Approximate values from a learned model (not simulated directly)

With ML-r²SCAN+rVV10 with HSE06 band edges, we obtain for P21/c Ag2SiS3(001) on P63mc GaN(10-10) a hole barrier from Ag2SiS3 into GaN of 0.42 eV.

Calculations on the Ti2AlN/β-Ga2O3 (010) interface with ML-r²SCAN with HSE06 band edges (remark: this method failed a lab check) yield an n-type Schottky barrier height of -0.01 eV.